# Surrogate-model predictions for real and hypothetical materials (not simulated directly)

Q: What does ML-DFT (r2SCAN) give for the La5Si3/diamond (111) contact?
A: The specific interface energy γ_i is 2.95 J/m2.

Q: What does ML-hybrid DFT (HSE06) give for PdZn15Si8S8 (#5)?
A: The estimated energy gap is 0.26 eV.

Q: What does ML-r2SCAN with HSE06 band edges give for Pd substituting for Zn (Pd_Zn) in SrZnO2 (#62) (remark: further charges may be stable)?
A: The (+/0) charge transition level above the VBM is 1.50 eV.

Q: What does ML-DFT (r2SCAN) give for Y3ScHg2Ge4 (Im-3)?
A: The estimated energy gap is 0.00 eV.

Task: estimate the ML-DFT (r2SCAN) result for Sc2NiIr (Fm-3m).
Answer: compression modulus 148 GPa

Task: estimate the ML-hybrid DFT (HSE06) result for KAsP2S6 (P21).
Answer: estimated energy gap 3.14 eV

Task: estimate the ML-HSE06 with spin-orbit coupling where it matters result for K4MgP14 (#13).
Answer: electron effective mass 1.37 mₑ

Q: What does ML-r2SCAN+rVV10 give for non-crystalline Ti0.59Si0.26La0.15O1.93 (remark: a learned potential made the glass)?
A: The Young's modulus is 96 GPa.

Task: estimate the ML-DFT (r2SCAN) result for Nb2CSe2 (#166).
Answer: electrical resistivity at 300 K 73 μΩ·cm

Q: What does ML-RPBE give for the (11-22) Cr2InC surface (#194)?
A: The E_ads(O) from RPBE is -0.72 eV.

Q: What does ML-r2SCAN+rVV10 give for non-crystalline Te0.75Ge0.13Sb0.12 (remark: a learned potential made the glass)?
A: The density ρ is 5.64 g/cm³.

Task: estimate the ML model of the study of adsorption in HSE06 (starting from r2SCAN's structures) result for the (101) AgPtO2 surface (#10).
Answer: HSE06 adsorption energy of H -1.89 eV

Task: estimate the ML-r2SCAN with HSE06's shift result for amorphous Ge28Se48S9Te15 (remark: a learned potential made the glass; this method failed a lab check).
Answer: estimated Tauc-plot optical bandgap 1.34 eV

Q: What does ML-r2SCAN+D4 give for Ba3Cu10Te11 (#5)?
A: The compression modulus is 46.0 GPa.

Task: estimate the ML-HSE06 with spin–orbit coupling result for the AlSb0.9375As0.0625–GaSb0.6875P0.3125 heterointerface (substrate: InAs0.25Sb0.75(001)) (remark: this method failed a lab check).
Answer: valence band offset (first layer relative to the second layer) -0.47 eV

Task: estimate the ML-DFT (r2SCAN) result for the (102) Ba16PbPt7O24 surface (#38).
Answer: E_surf 0.76 J/m2

Task: estimate the ML-r2SCAN+rVV10 result for a film of Rh (001) on YSi (111) (CrB type) (remark: this method failed a lab check).
Answer: work of interfacial separation per unit area 4.43 J/m2

Task: estimate the ML-r2SCAN+rVV10 result for amorphous B45Si40Ge15 oxynitride with 50% N (remark: a learned potential made the glass).
Answer: density ρ 2.64 g/cm³

Q: What does an ML model of a dielectric-dependent hybrid with spin–orbit coupling give for the Sr0.5Ba0.5TiO3–SrSn0.25Hf0.75O3 heterointerface (substrate: SrTi0.75Ge0.25O3(001)) (remark: this method failed a lab check)?
A: The valence band offset (first layer relative to the second layer) is 0.92 eV.

Q: What does ML-r2SCAN with HSE06 band edges give for the RhBi/GaAs (110) contact (remark: this method failed a lab check)?
A: The n-type Schottky barrier is 0.72 eV.

Q: What does ML-DFT (r2SCAN) give for the (111) La3GaO surface (#221)?
A: The E_vac − E_F is 3.14 eV.

Task: estimate the ML-DFT (r2SCAN) result for amorphous S94Sc6 oxide (remark: a learned potential made the glass).
Answer: ΔE_f -2.06 eV/atom

Task: estimate the ML-r2SCAN+rVV10 result for CsRbDy2Zn2Te6 (#3).
Answer: hole mass 0.52 mₑ

Task: estimate the ML-DFT (r2SCAN) result for CaIn (I4/mmm).
Answer: Drude plasma energy ħΩ_p 4.49 eV